Estimates for ideal, clean interfaces

Cmcm NbB(010) on I4/m Ti4O5(001); ML-estimated r2SCAN+rVV10; work per unit area to separate the interface into two free surfaces 3.1 J m-2
Pm-3n Mo3Ga(110) on Pnma Sr3SiO(100); ML-estimated r2SCAN+rVV10 (remark: this method failed a lab check: work of separation); work per unit area to separate the interface into two free surfaces 2.4 J m-2
hexagonal Tc(0001)/tetragonal Nb5Si3(110) interface; ML-estimated r2SCAN+rVV10; work per unit area to separate the interface into two free surfaces 4.5 J m-2
hexagonal Co(10-11)/monoclinic SrBi2O4(100) interface; ML-estimated r2SCAN+rVV10 (remark: this method failed a lab check: work of separation); work per unit area to separate the interface into two free surfaces 0.7 J m-2
body-centered tetragonal In(110)/orthorhombic Ag2GeO3(010) interface; ML-estimated r2SCAN+rVV10 (remark: this method failed a lab check: work of separation); work per unit area to separate the interface into two free surfaces 1.8 J m-2
monoclinic Ni3Sn4(100)/hexagonal WC(10-11) interface; ML-estimated r2SCAN+rVV10; work per unit area to separate the interface into two free surfaces 3.5 J m-2
monoclinic Ta2Se3(10-1)/cubic GaAs(110) interface; ML-estimated r2SCAN+rVV10 (remark: this method failed a lab check: work of separation); work per unit area to separate the interface into two free surfaces 0.3 J m-2
trigonal Se(10-10)/rhombohedral CaCN2(11-20) interface; ML-estimated r2SCAN+rVV10; work per unit area to separate the interface into two free surfaces 0.4 J m-2
Pb(001) on NbN(110) (rock salt structure); ML-estimated r2SCAN+rVV10 (remark: this method has passed no lab check, and failed one on pairs that react); reversible work per unit area to separate the interface into two free surfaces 1.6 J m-2
stannite Ag2ZnSnS4(001)/cubic AgCl(100) interface; ML-estimated r2SCAN+rVV10; work per unit area to separate the interface into two free surfaces 0.7 J m-2
cubic Li2S(111)/tetragonal Ba2OTe(001) interface; ML-estimated r2SCAN+rVV10; work per unit area to separate the interface into two free surfaces 0.3 J m-2
tetragonal NbTe4(111)/β-BeO2H2(011) interface; ML-estimated r2SCAN+rVV10 (remark: this method failed a lab check: work of separation); work per unit area to separate the interface into two free surfaces 0.4 J m-2
Sn(100) bonded to corundum-structured In2O3(01−12); ML-estimated r2SCAN+rVV10 (remark: this method failed a lab check: a work of adhesion's change between two substrates); reversible work per unit area to separate the interface into two free surfaces 1.2 J m-2
I4/mcm KInTe2(110) on Cmcm KCuO2(010); ML-estimated r2SCAN+rVV10; work per unit area to separate the interface into two free surfaces 0.4 J m-2
orthorhombic SrZrO3(010)/cubic ZnGa2O4(100) interface; ML-estimated r2SCAN+rVV10; work per unit area to separate the interface into two free surfaces 2 J m-2
P3121 Te(10-10) on I4/mmm SnF4(001); ML-estimated r2SCAN+rVV10; work per unit area to separate the interface into two free surfaces 0.2 J m-2
hexagonal La(0001)/rhombohedral Ba3Nb2O8(0001) interface; ML-estimated r2SCAN+rVV10 (remark: this method failed a lab check: work of separation); work per unit area to separate the interface into two free surfaces 0.7 J m-2
Fm-3m CoSi2(111) on F-43m GaP(111)A; ML-estimated r2SCAN+rVV10 (remark: this method failed a lab check: work of separation); work per unit area to separate the interface into two free surfaces 1.6 J m-2
cubic TiC(100)/tetragonal TaTe4(100) interface; ML-estimated r2SCAN+rVV10; work per unit area to separate the interface into two free surfaces 0.5 J m-2
I4/mmm MoSi2(101) on F-43m GaP(110); ML-estimated r2SCAN+rVV10 (remark: this method failed a lab check: work of separation); work per unit area to separate the interface into two free surfaces 1.8 J m-2
NaCl-type ThGe(100)/hexagonal V2AlC(10-10) interface; ML-estimated r2SCAN+rVV10; work per unit area to separate the interface into two free surfaces 1.8 J m-2
Pm-3m RuAl(111) on P63mc BeO(11-20); ML-estimated r2SCAN+rVV10 (remark: this method failed a lab check: work of separation); work per unit area to separate the interface into two free surfaces 1.1 J m-2
rhombohedral Ni3S2(01-12)/cubic RbCl(110) interface; ML-estimated r2SCAN+rVV10 (remark: this method failed a lab check: work of separation); work per unit area to separate the interface into two free surfaces 0.7 J m-2
P21/m Pt6Si5(001) on I4/mmm TiH2(112); ML-estimated r2SCAN+rVV10; work per unit area to separate the interface into two free surfaces 2.5 J m-2